Estimates, from a fitted model

Columns: ML-estimated static dielectric constant; ML-estimated volume per atom V₀ [Å³/atom]; ML-estimated bulk modulus [GPa]; ML-estimated heat of formation [eV atom⁻¹]; ML-estimated thermal conductivity [W/(m K)]
Bi0.26Y0.74VO4: 18.4 13.49 130 -2.84 3.0
NiGa1.9Al0.1O4: 10.2 10.11 200 -2.04 5.1
LiGeAsO4: 7.6 13.25 40 -1.89 2.5
Ba1.98Sr0.02DyNbCe0.018O6.04: 41.0 15.13 150 -3.42 2.7
Ba2B5BrO9 (Pnn2, No. 34): 7.7 13.46 59 -2.88 2.0
LiV2GaO7: 11.2 12.01 68 -2.34 2.5
CuBa5Ge2Se3S13: 9.9 26.8 32 -1.26 0.76
TeP2: 16.2 24.8 27 -0.05 5.6
Lu3SbCl12: 7.1 29.2 19 -2.05 0.80
NiBa2Ge2O7: 9.0 16.06 90 -2.40 2.6
SiTe3As: 41.4 29.5 32 -0.11 1.0
VLi6O5Cl: 6.9 11.55 55 -2.34 3.1
H2WCl2O3: 6.3 15.83 18 -1.35 1.8
SrSiS3: 9.5 23.8 38 -1.58 1.2
Bi11.2B0.8TiO20: 50 15.25 71 -1.54 1.0
Pb0.61Sn0.39Te: 461 32.5 41 -0.34 1.8
Pb0.84Sn0.16Te: 438 32.9 41 -0.36 1.6
FeMoSeO6: 12.5 13.31 60 -1.51 2.3
Ba2Mg0.81Zn0.19WO6: 19.1 13.37 130 -2.97 3.2
NaBr0.95Cl0.05: 6.2 26.6 21 -1.88 2.1
ZnVNaO4: 8.1 13.36 61 -2.24 2.3
Ru2AgK4Br13: 9.2 30.8 16 -1.07 0.49
K0.01Cs0.99Cl: 6.9 35.6 18 -2.31 0.8
GeSn0.05Mn0.95O3: 11.5 11.72 140 -2.03 4.0